Machine-learning estimates, not calculations

ML-predicted r2SCAN meta-GGA gives Sc$_\text{i}$ diffusion in fluorite-type calcium fluoride (Fm$\bar{3}$m, #225) (q = +3) a migration barrier of 2.62 eV. ML-predicted HSE06 hybrid DFT gives fluorine substituting for oxygen paired with beryllium at an interstitial site (F$_\text{O}$–Be$_\text{i}$) in α-quartz silicon dioxide a pairing energy (energy cost of separating the pair) for n-type limit, E$_F$ = E$_c$ of 0.7 eV. estimated HSE06 hybrid DFT gives silver substituting for aluminum paired with a nitrogen self-interstitial (Ag$_\text{Al}$–N$_\text{i}$) in aluminum nitride (AlN) a pairing energy (energy cost of separating the pair) for neutral defects of 2.83 eV. ML-predicted HSE06 hybrid DFT gives barium substituting for zirconium paired with selenium substituting for oxygen (BaZr–SeO) in m-zirconium dioxide (remark: shallow levels aren't counted) an E(+4/+2) - E$_{VBM}$ of 0.84 eV. estimated HSE06 hybrid DFT predicts that Zn on Si's site next to interstitial C in Si2N2O (Cmc21) has a pairing energy (energy cost of separating the pair) for Zn$_\text{Si}^{-1}$ + C$_\text{i}^{+1}$ ⇌ (Zn$_\text{Si}$–C$_\text{i}$)$^{0}$ of 2.88 eV. ML-HSE06 hybrid DFT predicts that antimony substituting for gallium paired with titanium substituting for gallium (SbGa–TiGa) in gallium(III) nitride (GaN) has a pairing energy (energy cost of separating the pair) for neutral defects of 0.19 eV. surrogate r2SCAN meta-GGA predicts that Mn$_\text{i}$ diffusion in indium(III) phosphide (InP) (q = +1) has a migration barrier of 0.64 eV. estimated HSE06 hybrid DFT gives germanium substituting for carbon paired with a silicon self-interstitial (Ge$_\text{C}$–Si$_\text{i}$) in 4H-silicon carbide (P6$_3$mc, #186) a pairing energy (energy cost of separating the pair) for Ge$_\text{C}^{0}$ + Si$_\text{i}^{+2}$ ⇌ (Ge$_\text{C}$–Si$_\text{i}$)$^{+2}$ of 0.48 eV. surrogate HSE06 hybrid DFT predicts that gallium substituting for silicon paired with titanium substituting for silicon (GaSi–TiSi) in zircon-type hafnium orthosilicate has a pairing energy (energy cost of separating the pair) for Ga$_\text{Si}^{+1}$ + Ti$_\text{Si}^{+1}$ ⇌ (Ga$_\text{Si}$–Ti$_\text{Si}$)$^{+2}$ of 0.12 eV. ML-predicted HSE06 hybrid DFT gives Sr migration by the vacancy mechanism in Al2O3 (R-3c) (corundum, on Al's site, paired with a vacancy of Al, charge -4) a migration barrier of 2.82 eV. ML-HSE06 hybrid DFT gives lutetium substituting for hafnium paired with strontium substituting for zirconium (LuHf–SrZr) in ordered Hf$_{0.5}$Zr$_{0.5}$O$_2$ (Pc, #7) (alloy in an ordered configuration) (remark: shallow levels aren't counted) an E(0/−1) - E$_{VBM}$ of 0.86 eV. surrogate HSE06 hybrid DFT predicts that manganese substituting for gallium paired with lithium at an interstitial site (Mn$_\text{Ga}$–Li$_\text{i}$) in gallium(III) phosphide (GaP) has a pairing energy (energy cost of separating the pair) for Mn$_\text{Ga}^{0}$ + Li$_\text{i}^{+1}$ ⇌ (Mn$_\text{Ga}$–Li$_\text{i}$)$^{+1}$ of 0.22 eV. ML-predicted HSE06 hybrid DFT predicts that antimony substituting for indium paired with an oxygen vacancy (SbIn–VO) in IGZO (InGaZnO$_4$) (P2/m, #10) (alloy in an ordered configuration) has a pairing energy (energy cost of separating the pair) for Sb$_\text{In}^{+2}$ + V$_\text{O}^{0}$ ⇌ (Sb$_\text{In}$–V$_\text{O}$)$^{+2}$ of 0.39 eV. ML-predicted HSE06 hybrid DFT gives silver substituting for titanium paired with fluorine at an interstitial site (Ag$_\text{Ti}$–F$_\text{i}$) in antiferrodistortive STO (remark: shallow levels aren't counted) an E$_{CBM}$ - E(0/−1) of 2.62 eV. ML-predicted HSE06 hybrid DFT gives indium substituting for gallium paired with lithium at an interstitial site (In$_\text{Ga}$–Li$_\text{i}$) in beta-gallium(III) oxide a pairing energy (energy cost of separating the pair) for In$_\text{Ga}^{0}$ + Li$_\text{i}^{+1}$ ⇌ (In$_\text{Ga}$–Li$_\text{i}$)$^{+1}$ of 0.03 eV. estimated HSE06 hybrid DFT predicts that W on Hf's site next to interstitial Li in monoclinic HfO2 (P21/c) has a pairing energy (energy cost of separating the pair) for W$_\text{Hf}^{+2}$ + Li$_\text{i}^{+1}$ ⇌ (W$_\text{Hf}$–Li$_\text{i}$)$^{+3}$ of -0.2 eV. ML-HSE06 hybrid DFT gives O migration by the interstitial mechanism in GaAs (F-43m) (zinc-blende, charge 0) a migration barrier of 2.04 eV. ML-estimated HSE06 hybrid DFT predicts that fluorine at an interstitial site paired with lithium at an interstitial site (F$_\text{i}$–Li$_\text{i}$) in tungstenite (tungsten disulphide) (P6$_3$/mmc, #194) has a pairing energy (energy cost of separating the pair) for E$_F$ = E$_v$ + E$_g$/2 of 0.65 eV. ML-predicted HSE06 hybrid DFT gives B on Zn's site next to In on Zn's site in cubic ZnSe a pairing energy (energy cost of separating the pair) for neutral defects of 0.58 eV. estimated HSE06 hybrid DFT predicts that a substitutional zinc impurity paired with hydrogen at an interstitial site (Zn$_\text{Ge}$–H$_\text{i}$) in germanium (Ge) has a pairing energy (energy cost of separating the pair) for Zn$_\text{Ge}^{-2}$ + H$_\text{i}^{+1}$ ⇌ (Zn$_\text{Ge}$–H$_\text{i}$)$^{-1}$ of 1.1 eV. ML-HSE06 hybrid DFT predicts that a silicon vacancy paired with iron at an interstitial site (V$_\text{Si}$–Fe$_\text{i}$) in zinc-blende Si$_{0.5}$Ge$_{0.5}$ (alloy in an ordered configuration) (remark: shallow levels aren't counted) has an E(−1/−2) - E$_{VBM}$ of 0.72 eV. ML-predicted HSE06 hybrid DFT predicts that the aluminum–vacancy pair (AlSi–VSi) in silicon (Si) (remark: shallow levels aren't counted) has an E(+1/0) - E$_{VBM}$ of 0.21 eV. ML-HSE06 hybrid DFT gives scandium substituting for indium paired with an oxygen vacancy (ScIn–VO) in c-indium(III) oxide a pairing energy (energy cost of separating the pair) for Sc$_\text{In}^{0}$ + V$_\text{O}^{+2}$ ⇌ (Sc$_\text{In}$–V$_\text{O}$)$^{+2}$ of 0.07 eV. ML-estimated HSE06 hybrid DFT predicts that selenium substituting for arsenic paired with an aluminum vacancy (SeAs–VAl) in aluminum arsenide (AlAs) has a pairing energy (energy cost of separating the pair) for Se$_\text{As}^{+1}$ + V$_\text{Al}^{-1}$ ⇌ (Se$_\text{As}$–V$_\text{Al}$)$^{0}$ of 1.06 eV. ML-r2SCAN meta-GGA gives oxygen-vacancy-assisted migration of oxygen-site chlorine in bixbyite yttria (Ia$\bar{3}$, #206) (q = -1) a migration barrier of 3.01 eV. ML-HSE06 hybrid DFT gives Cd migration by the vacancy mechanism in C (Fd-3m) (diamond-cubic, on C's site, paired with a vacancy of C, charge +2) a migration barrier of 8.75 eV. ML-HSE06 hybrid DFT predicts that Ge migration by the interstitial mechanism in Sc2O3 (Ia-3) (bixbyite, charge +2) has a migration barrier of 1.57 eV. ML-HSE06 hybrid DFT gives nickel substituting for lanthanum paired with tungsten substituting for aluminum (NiLa–WAl) in rhombohedral LAO (R$\bar{3}$c, #167) (remark: shallow levels aren't counted) an E(0/−1) - E$_{VBM}$ of 3.98 eV. ML-HSE06 hybrid DFT predicts that phosphorus substituting for oxygen paired with hydrogen at an interstitial site (P$_\text{O}$–H$_\text{i}$) in hexagonal lanthana (remark: shallow levels aren't counted) has an E(0/−2) - E$_{VBM}$ of 3.87 eV.